Surrogate-model predictions for possibly hypothetical materials.

| Formula | Symmetry | System | Functional | Remark | Result |
|---|---|---|---|---|---|
| Ir(111) bonded to MgWO4(−111) (wolframite type) | - | - | ML-r2SCAN+rVV10 with HSE06 band edges | - | n-type Schottky barrier 1.3 eV |
| MgPdAl2O6 | C2/m | at 300 K | ML-r²SCAN | - | κL (isotopically pure) 26 W/m·K |
| Fm-3m SrCl2(111) on Cmc21 Cs2S3(010), fit 2 | - | - | ML-r2SCAN+rVV10 with HSE06 band edges | - | valence-band offset (film minus the substrate) -3.7 eV |
| amorphous SiO2/HfO2 with an oxide layer of 75% Ti and 25% Nd | - | - | ML-r²SCAN | a learned potential made the glass; this method failed a lab check; the HfO2 is largely crystalline | ΔVth -0.19 V |
| C2/m CuNbO3(021) on I41/a CaMoO4(001) | - | - | ML-r2SCAN+rVV10 with HSE06 band edges | - | valence-band offset (film minus the substrate) 2.6 eV |
| I-42d AgGaTe2(101) on P63/m PrBr3(11-20) | - | - | ML-r2SCAN+rVV10 with HSE06 band edges | 4f levels left out | valence-band offset (film minus the substrate) 2.7 eV |
| MgS/InP interface, (110) orientation, at the in-plane lattice constant of ZnSe0.75Te0.25 | - | - | ML-HSE06 with spin–orbit coupling | this method failed a lab check | conduction-band offset (second layer minus the first layer) -0.7 eV |
| Sc3RhZn | Cmcm | - | ML-r²SCAN | - | enthalpy of formation -0.5 eV atom⁻¹ |
| Zr2Si3Ge10B2Sb3(100) surface | P2/m | - | ML-r²SCAN | - | specific surface energy 0.6 J/m² |
| Pd(111) bonded to KCl(110) (rock salt type) | - | - | ML-r2SCAN+rVV10 | this method failed a lab check | interfacial cleavage energy 0.6 J/m² |
| amorphous Sb53Si19Ge6Te22 | - | - | ML-r2SCAN with HSE06's shift | a learned potential made the glass; this method failed a lab check | estimated Tauc gap energy ET 0.3 eV |
| amorphous Si44B40Ge16 oxide | - | - | ML-r²SCAN | a learned potential made the glass | static dielectric constant 3.9 |
| monolayer WSSe (Se side down)/NiAl(110) | - | - | ML-r2SCAN+rVV10 | - | unrelaxed separation energy per unit area 0.5 J/m² |
| Sr2Ni3(01-12) surface | P-3m1 | - | ML-r²SCAN | - | workfunction 2.8 eV |
| monolayer WSe2/Ru(10-10) | - | - | ML-r2SCAN+rVV10 | - | unrelaxed separation energy per unit area 1.3 J/m² |
| CrPdPt2 | P4/mmm | - | ML-r²SCAN | - | estimated E_gap 0.0 eV |